Estimated by a model fitted to DFT

surrogate HSE06 run on monoclinic HfO2, first-neighbour pair formed by Br at a site normally held by O and the O monovacancy (remark: shallow levels aren't counted) finished: -1/-2 ionization level above the VBM = 5.49 eV